Surrogate-model predictions

We ran ML-predicted r²SCAN+rVV10 on F-43m TiCoSb(110) on F-43m BeSe(110) and found that its work of separation per unit area is 0.9 J/m².
When Pnma HfSi(210) on Fm-3m BaSe(100) is calculated with ML-predicted r²SCAN+rVV10 (remark: this method failed a lab check: work of separation), the work of separation per unit area is 0.7 J/m².
We ran ML-predicted r²SCAN+rVV10 on the YGe₃(010) (Cmcm)/AgLaOS(001) (P4/nmm) interface (remark: this method failed a lab check: work of separation) and found that its work of separation per unit area is 2.3 J/m².
When the ScPdSb(110) (F4̄3m)/CaP(101̄0) (P6̄2m) interface is calculated with ML-predicted r²SCAN+rVV10, the work of separation per unit area is 1.6 J/m².
When Immm RbO(011) on P-4m2 InGaSb2(100) [zincblende (110)] is calculated with ML-predicted r²SCAN+rVV10, the work of separation per unit area is 0.3 J/m².
When the Si₃N₄(112̄0) (P6₃/m)/MgF₂(110) (P4₂/mnm) interface is calculated with ML-predicted r²SCAN+rVV10, the work of separation per unit area is 1.6 J/m².
When the interface between Ir(001) and MoC(101̄0) is calculated with ML-predicted r²SCAN+rVV10 (remark: this method has passed no lab check, and failed one on pairs that react), the interface separation energy is 5.4 J/m².
When the MnPd(001) (P4/mmm)/MgO(100) (Fm3̄m) interface is calculated with ML-predicted r²SCAN+rVV10 (remark: this method failed a lab check: work of separation), the work of separation per unit area is 1.4 J/m².
When the CuI(110) (F4̄3m)/BaCu₂O₂(001) (I4₁/amd) interface is calculated with ML-predicted r²SCAN+rVV10, the work of separation per unit area is 0.6 J/m².
We ran ML-predicted r²SCAN+rVV10 on R-3m KBiS2(10-14) on Fd-3m ZnGa2O4(100) and found that its work of separation per unit area is 0.9 J/m².
We ran ML-predicted r²SCAN+rVV10 on the RuAl(111) (Pm3̄m)/NiSi₂(110) (Fm3̄m) interface and found that its work of separation per unit area is 4.4 J/m².
We ran ML-predicted r²SCAN+rVV10 on the LaMg₂(110) (Fd3̄m)/Li(100) (Im3̄m) interface and found that its work of separation per unit area is 1.3 J/m².